BaGeO2 (C2/m); ML-r2SCAN+U+rVV10; formation energy -2.28 eV per atom